Surrogate-model predictions

When the (Si_Zn–P_Zn) defect complex in ZnO is calculated with ML-estimated HSE06 hybrid DFT (remark: shallow levels aren't counted), the (+5/+3) charge transition level below the CBM is 1.43 eV.

When the (S_O–P_Si) defect complex in quartz (SiO2) (P3_221) is calculated with ML-predicted HSE06 hybrid DFT (remark: shallow levels aren't counted), the (+1/-1) charge transition level below the CBM is 2.23 eV.

We ran ML-predicted HSE06 hybrid DFT on the (Ni_i–Si_Al) defect complex in alpha-Al2O3 (R-3c) (remark: shallow levels aren't counted) and found that its (+4/+3) charge transition level below the CBM is 7.82 eV.

When the (Cu_i–As_N) defect complex in GaN is calculated with estimated HSE06 hybrid DFT (remark: shallow levels aren't counted), the (+1/-1) charge transition level below the CBM is 0.16 eV.

We ran ML-HSE06 hybrid DFT on the (Be_Y–Ag_Y) defect complex in cubic Y2O3 (Ia-3) (remark: shallow levels aren't counted) and found that its (-1/-2) charge transition level below the CBM is 3.71 eV.

When the (Va_Hf–Mn_Hf) defect complex in baddeleyite-type HfO2 is calculated with ML-HSE06 hybrid DFT (remark: shallow levels aren't counted), the (0/-1) charge transition level below the CBM is 4.01 eV.

We ran ML-predicted HSE06 hybrid DFT on the (Na_Zr–Lu_Zr) defect complex in zircon (ZrSiO4) (remark: shallow levels aren't counted) and found that its (-2/-4) charge transition level below the CBM is 4.41 eV.

When Cl on C's site next to N on C's site in 4H-SiC (P63mc) is calculated with ML-predicted HSE06 hybrid DFT (remark: shallow levels aren't counted), the (+4/+3) charge transition level below the CBM is 1.91 eV.

When Nb on Ga's site next to Se on As's site in zinc-blende GaAs (F-43m) is calculated with ML-HSE06 hybrid DFT (remark: shallow levels aren't counted), the (+2/+1) charge transition level below the CBM is 1.19 eV.

We ran ML-HSE06 hybrid DFT on the (Cu_i–N_O) defect complex in anatase TiO2 (I4_1/amd) (remark: shallow levels aren't counted) and found that its (+7/+6) charge transition level below the CBM is 2.39 eV.

We ran estimated HSE06 hybrid DFT on the (Cu_i–F_O) defect complex in rutile SnO2 (remark: shallow levels aren't counted) and found that its (+2/0) charge transition level below the CBM is 0.05 eV.

We ran ML-HSE06 hybrid DFT on the (Mg_C–In_C) defect complex in cubic diamond (C) (remark: shallow levels aren't counted) and found that its (+1/0) charge transition level below the CBM is 4.45 eV.